Ag$_{4}$Au$_{3}$Sn$_{2}$ (#12) was studied in ML-r²SCAN, where its mean imaginary part of the interband dielectric function from 800 to 2500 nm equals 48.1. PdY8W2 (C2/m) was studied in ML-r²SCAN, where its Im(ε) at 633 nm equals 18.8. Within ML-r²SCAN, Hf$_{2}$ZrTa$_{3}$Rh$_{3}$W$_{3}$ (#12) is found to have an ε$_{2}$^inter(1 eV) of 44.4. lanthanum rhodate (#15) was studied in ML-HSE06, where its predicted lowest direct bandgap including spin-orbit interaction equals 2.11 eV. Mn$_{2}$Cu$_{7}$N$_{14}$F$_{21}$ (#4) was studied in ML-r2SCAN+U+rVV10, where its hole DOS effective mass equals 11.2 m0. SrNi$_{4}$In$_{6}$ (#121) was studied in ML-r²SCAN, where its Fermi-surface rms average of v$_{F}$ equals 2.63 ×10⁵ m/s. Cd vacancy in Cd3MgTe4 (I-42m) was studied in ML-r2SCAN+rVV10 with HSE06 band edges (remark: further charges may be stable), where its (0/-) level's depth below the conduction band minimum equals 1.47 eV. Ba$_{2}$Au$_{5}$Al$_{3}$ (#115) was studied in ML-r²SCAN, where its volume equals 23.4 Å³ per atom. Within ML-r²SCAN, Sr$_{2}$Ag$_{3}$Pd$_{4}$Ga (#115) is found to have an ε$_{2}$^inter(1 eV) of 30.1. Within ML-r²SCAN, CdCaO$_{2}$ (#146) is found to have a phonon contribution to the static permittivity of 8.3. Hf6Zr6CrIrSe4 (P-62m) was studied in ML-r2SCAN+rVV10, where its vib. free energy (298 K) equals -31 meV/atom. Ag$_{4}$TlF$_{5}$ (#79) was studied in ML-r²SCAN, where its predicted lowest direct bandgap including spin-orbit interaction equals 1.80 eV. Sr$_{3}$SbBi$_{4}$ (#65) was studied in ML-r²SCAN, where its volume-normalized absorption cross section of a small nanosphere in water (400–700 nm) equals 24.4 μm²/μm³. InP(110) grown on CuAlS$_{2}$(110) was studied in ML-r2SCAN+rVV10, where its shortest interfacial contact distance equals 2.28 angstrom. Within ML-HSE06, Bi$_{2}$OS$_{2}$ (#71) is found to have a refractive index of 3.29. CrMnNiIr (#47) was studied in ML-r²SCAN, where its unscreened intraband plasma energy equals 4.52 eV.